Predictions of a model fitted to DFT for materials that may not exist (not first-principles results):

1. Cr1 Mo1 O6 Sm1 in P-31c, at T = 300 K: ML-r2SCAN+U lattice thermal conductivity κ_pure of isotopically pure material 4.8 W/m-K
2. sinoite (disilicon dinitride oxide), substitutional phosphorus on the silicon site: ML-DFT (r2SCAN) (remark: further charges may be stable) (+/0) charge transition level above the VBM 4.78 eV
3. Ca1 Mg1 Se3 in Pnma: ML-r2SCAN+U average electron effective mass 0.49 m₀
4. GaAs/In0.625Al0.375As0.4375P0.5625 heterojunction, strained to InP (110): ML-HSE06 + SOC (remark: this method failed a lab check) Ec(In0.625Al0.375As0.4375P0.5625) - Ec(GaAs) 0.49 eV
5. AlP/In0.625Ga0.375P on Al0.375Ga0.625P(001): ML-HSE06 + SOC (remark: this method failed a lab check) Ec(In0.625Ga0.375P) - Ec(AlP) 0.32 eV
6. Be1 F7 Li1 Ti1 in P213: ML-r2SCAN+U average electron effective mass 42 m₀
7. C24H26Cr in P-1: ML-r2SCAN+rVV10 hole effective mass 25.0 m₀
8. amorphous TaLaYOx (Ta:La:Y = 46:42:12): ML-r2SCAN with HSE06's shift (remark: a learned potential made the glass; this method failed a lab check) predicted Eg (Tauc) 5.10 eV
9. CdS(10-10) (P63mc)/CaI2(0001) (P-3m1) stack: ML-r2SCAN+rVV10 (remark: this method failed a lab check) ideal work of separation 0.20 J/m²
10. amorphous Si43La34Ti23: ML-DFT (r2SCAN) (remark: a learned potential made the glass) density 5.11 g/cm^3
11. Sc24Al7RhO48 in P1, (1-10) surface: ML-DFT (r2SCAN) specific surface energy 1.32 J/m²
12. NbPt2/AlSb(110) contact: ML-DFT (r2SCAN) interfacial energy 0.18 J/m²
13. Pt(001)/InTaO4(−111) interface: ML-r2SCAN+rVV10 with HSE06 band edges φBn 2.57 eV
14. (10-10) Ir1 Ni3 surface in P63/mmc: an ML model of the study of adsorption in HSE06 (starting from r2SCAN's structures) adsorption energy E_ads of CO calculated with the HSE06 hybrid functional -1.87 eV
15. Bi1 Ga1 Sn2 in I4/mmm: ML-r2SCAN+rVV10 rigidity modulus 12.6 GPa
16. Cl1 Fr1 Ga2 H1 P3 in C2/m: ML-r2SCAN+rVV10 rigidity modulus 17.6 GPa
17. Rb2ZnGeTe4 in I-42m, (110) surface: ML-DFT (r2SCAN) ionization potential 3.10 eV
18. Ga4 O9 Sc2 in P-3c1: ML-r2SCANh static dielectric constant ε0 16.4
19. (001) Ce1 S3 Sc1 surface in Pnma, from the bulk band edges: ML-r2SCAN+rVV10 ionization potential 4.83 eV
20. Ac1 As1 O1 Zn1 in P-1: ML-DFT (r2SCAN) predicted Eg 1.05 eV
21. triphosphorus pentanitride in P21/c: ML-DFT (r2SCAN) direction-averaged phonon thermal conductivity of the isotopically pure crystal at 300 K from the Boltzmann transport equation with r2SCAN 8.0 W/m-K
22. CaAl4O7(110) (C2/c)/Si3Ge(110) (P-4m2) [diamond structure (100)] heterostructure: ML-r2SCAN+rVV10 with HSE06 band edges Ev(CaAl4O7) - Ev(Si3Ge) -4.06 eV
23. Sr3Ti2O6 in Immm, neutral O vacancy, O-rich: ML-r2SCAN+U ΔEf 6.11 eV
24. crystalline Mo3NbN4 on amorphous Al2O3: ML-DFT (r2SCAN) (remark: a learned potential made the glass; this method failed a lab check) WF_eff 3.59 eV